gallium (P63/mmc), silicon dissolved at low concentration
functional: ML-r2SCAN
solution enthalpy referenced to the pure solute element: 0.74 eV

V2Mn2EuO8 (R-3)
functional: ML-r2SCAN+U
formation enthalpy: -2.57 eV per atom

NdMn2AlSi (P4/nmm), (103) surface
functional: ML-RPBE
RPBE adsorption energy of H: -0.60 eV

Ca3P2Se8 (P-421m), Li on Ca's site
functional: ML-r2SCAN+rVV10 with HSE06 band edges
remark: further charges may be stable
E(0/-) - E_VBM: 0.49 eV

Ga6Zn2Y (P6/mmm)
functional: ML-r2SCAN
predicted band-gap energy: 0.00 eV

hexagonal tungsten carbide (10-10)/hexagonal cadmium oxide (11-20) stack
functional: ML-r2SCAN+rVV10 with HSE06 band edges
remark: this method failed a lab check
electron barrier height: -0.77 eV

CaSr2As2O8 (01-12) (R-3m)
functional: ML-r2SCAN
surface energy: 0.76 J/m2

glassy Sn66Ge5Se29 (at.%)
functional: ML-r2SCAN with HSE06's shift
remark: a learned potential made the glass; this method failed a lab check
predicted Tauc-plot optical bandgap: 0.27 eV

Bi3Nb on amorphous hafnium oxide
functional: ML-r2SCAN
remark: a learned potential made the glass
unrelaxed Wad: 0.24 J/m2

ZrFe3Cu6Si8Ru2 (P-3m1)
functional: ML-r2SCAN
electrical resistivity at 300 K: 32.7 μΩ-cm

ZnGaSi2As4 (I-42m)
functional: ML-HSE06+D3
remark: without LO-TO splitting
highest Γ-point phonon frequency: 391 cm⁻¹

glassy Ti34Y13Si17B36 (at.%)
functional: ML-r2SCAN
remark: a learned potential made the glass
energy of formation from the elements: -0.49 eV per atom